{"formula": "NiMg3Hf2Te2O14", "sg": "P-31c", "xc": "ML-r2SCAN meta-GGA", "predicted gap slope with log volume [eV]": -4.5}
{"formula": "Te8H10BaAs2O7", "sg": "P-1", "xc": "ML-r²SCAN+rVV10", "predicted gap slope with log volume [eV]": 1.9}
{"formula": "Ag4FeRb2O4", "sg": "Fddd", "xc": "ML-r2SCAN meta-GGA", "predicted gap slope with log volume [eV]": -0.9}
{"formula": "Ti4CaO8", "sg": "P-1", "xc": "ML-r²SCAN+U", "predicted gap slope with log volume [eV]": 2.9}
{"formula": "Ge9Te4S16", "sg": "I-4", "xc": "ML-r2SCAN meta-GGA", "predicted gap slope with log volume [eV]": 0.2}
{"formula": "AgAlMg16SO17", "sg": "Pmmm", "xc": "ML-r2SCAN meta-GGA", "predicted gap slope with log volume [eV]": -5.2}
{"formula": "Bi2Pd2TiZn", "sg": "I-42d", "xc": "ML-r2SCAN meta-GGA", "predicted gap slope with log volume [eV]": -2.1}
{"formula": "Ag2ZnGeTe2Se2", "sg": "C2", "xc": "ML-r2SCAN meta-GGA", "predicted gap slope with log volume [eV]": -2.6}
{"formula": "Li4C3", "sg": "C2", "xc": "ML-r2SCAN meta-GGA", "predicted gap slope with log volume [eV]": 1.0}
{"formula": "CuRbBr3", "sg": "C2/c", "xc": "ML-r2SCAN meta-GGA", "predicted gap slope with log volume [eV]": 2.4}
{"formula": "BaPt2(P2N7)2", "sg": "C2/c", "xc": "ML-r²SCAN+U", "predicted gap slope with log volume [eV]": 0.0}
{"formula": "Fe4S5", "sg": "P4/n", "xc": "ML-r²SCAN+rVV10", "predicted gap slope with log volume [eV]": 1.5}
{"formula": "CsSnCO3F", "sg": "P-6m2", "xc": "ML-r2SCAN meta-GGA", "predicted gap slope with log volume [eV]": 2.6}
{"formula": "N7H5KO5S", "sg": "P-1", "xc": "ML-r²SCAN+rVV10", "predicted gap slope with log volume [eV]": 0.7}
{"formula": "PbAl6Ti6CO24", "sg": "P1", "xc": "ML-r2SCAN meta-GGA", "predicted gap slope with log volume [eV]": -0.8}
{"formula": "Sr3Ba3P2N2", "sg": "P63/mmc", "xc": "ML-r²SCAN+rVV10", "predicted gap slope with log volume [eV]": 2.0}
{"formula": "NiInCrSeO7", "sg": "R-3c", "xc": "ML-r2SCAN meta-GGA", "predicted gap slope with log volume [eV]": -2.5}
{"formula": "Sn3Mg4GeTe6Se2", "sg": "Cm", "xc": "ML-r²SCAN+rVV10", "predicted gap slope with log volume [eV]": 1.9}
{"formula": "CoY2SbO7", "sg": "Imma", "xc": "ML-r²SCAN+U", "predicted gap slope with log volume [eV]": -1.4}
{"formula": "ThBe2GeN4", "sg": "I-42m", "xc": "ML-r2SCAN meta-GGA", "predicted gap slope with log volume [eV]": 0.7}
{"formula": "Ni4ZnF10", "sg": "R-3m", "xc": "ML-r²SCAN+U", "predicted gap slope with log volume [eV]": -0.8}
{"formula": "FeMnCu2O4", "sg": "P-1", "xc": "ML-r²SCAN+U", "predicted gap slope with log volume [eV]": -0.1}
{"formula": "Sn2Y4Te7Se", "sg": "P-1", "xc": "ML-r²SCAN+rVV10", "predicted gap slope with log volume [eV]": 3.4}
{"formula": "BiGaSe", "sg": "P21/m", "xc": "ML-r²SCAN+rVV10", "predicted gap slope with log volume [eV]": 2.8}
{"formula": "Ca2(SeO4)F2", "sg": "C2/c", "xc": "ML-r2SCAN meta-GGA", "predicted gap slope with log volume [eV]": -2.6}
{"formula": "TaLi7O6", "sg": "R3", "xc": "ML-r2SCAN meta-GGA", "predicted gap slope with log volume [eV]": -1.7}
{"formula": "BiYCs3Sb", "sg": "Pccm", "xc": "ML-r2SCAN meta-GGA", "predicted gap slope with log volume [eV]": -1.4}
{"formula": "Fe12SbO4(PO4)7", "sg": "P1", "xc": "ML-r2SCAN meta-GGA", "predicted gap slope with log volume [eV]": 0.9}
{"formula": "PdRaF6", "sg": "R-3", "xc": "ML-r²SCAN+U", "predicted gap slope with log volume [eV]": 0.0}
{"formula": "SnThNaKO2", "sg": "P1", "xc": "ML-r2SCAN meta-GGA", "predicted gap slope with log volume [eV]": -0.4}
{"formula": "MoHfO4", "sg": "C2/m", "xc": "ML-r²SCAN+U", "predicted gap slope with log volume [eV]": 0.7}